Rough figures, taken from calculations and perturbed at random

approximate HSE06 hybrid DFT gives the Ca_La-V_O associate in rhombohedral lanthanum aluminate a (2+/1+) level relative to the valence band maximum of -0.03 eV.

approximate HSE06 hybrid DFT gives Pt migration by the interstitial mechanism in In2O3 (Ia-3) (bixbyite, charge +2) (remark: r2SCAN's barrier changed by +0.32 eV from the smaller supercell to the larger, so it may not be converged in the cell's size) a migration barrier in all three dimensions of 1.05 eV.

approximate HSE06 hybrid DFT predicts that Ni migration by the interstitial mechanism in BeO (P63mc) (wurtzite, charge +2, unpaired electrons: 2) has a migration barrier in the (0 0 1) plane of 1.5 eV.

approximate HSE06 hybrid DFT gives the Si_Sb-V_Sb associate in zinc-blende gallium antimonide (No. 216) (remark: Si_Sb–v_Sb(-2) can rearrange into a lower defect; the host may rearrange around Si_Sb–v_Sb(-2); Si_Sb–v_Sb can rearrange into a lower defect; v_Sb(-1) can rearrange into a lower defect; v_Sb can rearrange into a lower defect) a binding energy of the complex (energy cost of separating the pair) for Si_Sb¹⁻ + V_Sb¹⁻ ⇌ (Si_Sb–V_Sb)²⁻ of -0.09 eV.

approximate HSE06 hybrid DFT predicts that C on As's site next to a vacancy of Al in zinc-blende AlAs (F-43m) (remark: C_As–v_Al can rearrange into a lower defect; v_Al can rearrange into a lower defect) has a binding energy of the complex (energy cost of separating the pair) for C_As¹⁻ + V_Al¹⁻ ⇌ (C_As–V_Al)²⁻ of -0.4 eV.

approximate HSE06 hybrid DFT predicts that the P_Si-V_Si associate in diamond cubic silicon (No. 227) has a (1+/0) level relative to the valence band maximum of 0.22 eV.

approximate HSE06 hybrid DFT gives the La_Hf-Ta_Hf associate in ordered Hf0.5Zr0.5O2 (No. 7) (atomically ordered alloy) a binding energy of the complex (energy cost of separating the pair) for La_Hf⁰ + Ta_Hf¹⁺ ⇌ (La_Hf–Ta_Hf)¹⁺ of 0.45 eV.

approximate HSE06 hybrid DFT predicts that N on O's site next to N on O's site in InGaZnO4 (P2/m) (an ordered alloy) has a binding energy of the complex (energy cost of separating the pair) for neutral pair from neutral constituents of 0.65 eV.

approximate HSE06 hybrid DFT gives the Li_Ga-H_i associate in wurtzite gallium nitride a (1+/0) level relative to the valence band maximum of 0.43 eV.

approximate HSE06 hybrid DFT predicts that Sc on Hf's site next to Y on Hf's site in HfO2 (Pca21) has a binding energy of the complex (energy cost of separating the pair) for EF at midgap of -0.34 eV.

approximate HSE06 hybrid DFT gives the As_Si-B_C associate in 4H-silicon carbide a binding energy of the complex (energy cost of separating the pair) for As_Si¹⁺ + B_C⁰ ⇌ (As_Si–B_C)¹⁺ of 0.43 eV.

approximate HSE06 hybrid DFT predicts that vacancy-mediated strontium diffusion on the tin sublattice in rutile tin dioxide (No. 136) (-6 charge state) (remark: The guest and the vacancy have formal charges of one sign, so they may repel, and be kept together only by the definition) has a migration barrier in all three dimensions of 2.83 eV.

approximate HSE06 hybrid DFT gives the Ge_La-V_La associate in A-lanthanum oxide (remark: the host may rearrange around Ge_La–v_La(0); Ge_La–v_La can rearrange into a lower defect) a (0/2-) level's depth below the conduction band minimum of 4.59 eV.

approximate HSE06 hybrid DFT gives vacancy-mediated silicon diffusion on the yttrium sublattice in rhombohedral yttrium oxyfluoride (No. 166) (-2 charge state) a migration barrier in the (0 0 1) plane of 3.21 eV.

approximate HSE06 hybrid DFT gives the Ag_Zn-F_O associate in B4 zinc oxide a binding energy of the complex (energy cost of separating the pair) for EF at the CBM of 1.15 eV.

approximate HSE06 hybrid DFT predicts that the Al_Si-Ga_Si associate in quartz (silica) (No. 154) has a (1-/2-) level relative to the valence band maximum of 3.56 eV.

approximate r2SCAN meta-GGA gives Ni migration by the interstitial mechanism in CdTe (F-43m) (zinc-blende, charge +1, unpaired electrons: 1) (remark: The search reached its limit of time before it had tried every likely hop, so a lower path is likelier than usual) a migration barrier in all three dimensions of 0.26 eV.

approximate HSE06 hybrid DFT predicts that iron interstitial migration in diamond-cubic carbon (No. 227) (neutral, unpaired electrons: 2) has a migration barrier in all three dimensions of 0.39 eV.

approximate HSE06 hybrid DFT predicts that the Li_Zn-Li_Zn associate in cubic zinc selenide has a binding energy of the complex (energy cost of separating the pair) for neutral pair from neutral constituents of 0.94 eV.

approximate HSE06 hybrid DFT gives the Ga_Al-N_i associate in wurtzite aluminum nitride (No. 186) a binding energy of the complex (energy cost of separating the pair) for neutral pair from neutral constituents of -0.04 eV.

approximate HSE06 hybrid DFT predicts that the N_O-H_i associate in cubic scandium oxide has a (3+/0) level relative to the valence band maximum of 0.78 eV.

approximate HSE06 hybrid DFT gives C on O's site next to Mg on Al's site in α-Al2O3 (R-3c) a (0/1-) level relative to the valence band maximum of 2.78 eV.

approximate HSE06 hybrid DFT gives Ca on Ga's site next to interstitial Li in β-Ga2O3 (C2/m) a binding energy of the complex (energy cost of separating the pair) for EF at the CBM of 0.56 eV.

approximate HSE06 hybrid DFT predicts that the La_Ca-V_Ca associate in alpha-calcium fluoride (remark: the host may rearrange around La_Ca–v_Ca(+1); the host may rearrange around v_Ca(0)) has a binding energy of the complex (energy cost of separating the pair) for La_Ca¹⁺ + V_Ca⁰ ⇌ (La_Ca–V_Ca)¹⁺ of 0.45 eV.

approximate HSE06 hybrid DFT predicts that the B_Si-B_Si associate in beta-silicon nitride (remark: the host may rearrange around B_Si–B_Si(0)) has a binding energy of the complex (energy cost of separating the pair) for B_Si⁰ + B_Si⁰ ⇌ (B_Si–B_Si)⁰ of 1.31 eV.

approximate r2SCAN meta-GGA gives nickel interstitial migration in zircon-type ZrSiO4 (No. 141) (neutral) a barrier to migration in the [0 0 1] direction of 0.22 eV.

approximate r2SCAN meta-GGA gives vacancy-mediated titanium diffusion on the gold sublattice in fcc gold (No. 225) a migration barrier in all three dimensions of 1.24 eV.

approximate HSE06 hybrid DFT predicts that the Cl_O-H_i associate in cuprous oxide (Cu2O) (No. 224) (remark: the host may rearrange around Cl_O(-1)) has a binding energy of the complex (energy cost of separating the pair) for Cl_O¹⁻ + H_i⁰ ⇌ (Cl_O–H_i)¹⁻ of 0.98 eV.

approximate HSE06 hybrid DFT gives the S_N-Si_B associate in boron nitride (BN) (No. 216) a binding energy of the complex (energy cost of separating the pair) for neutral pair from neutral constituents of 1.18 eV.

approximate HSE06 hybrid DFT gives N on As's site next to a vacancy of Ga in zinc-blende GaAs (F-43m) (remark: v_Ga can rearrange into a lower defect) a binding energy of the complex (energy cost of separating the pair) for EF at the VBM of 0.31 eV.

approximate HSE06 hybrid DFT predicts that the Cl_S-V_Mo associate in 2H-molybdenum disulfide has a binding energy of the complex (energy cost of separating the pair) for neutral pair from neutral constituents of 2.26 eV.

approximate r2SCAN meta-GGA predicts that H migration by the interstitial mechanism in ZrO2 (P42/nmc) (tetragonal, charge +1) has a migration barrier in all three dimensions of 0.45 eV.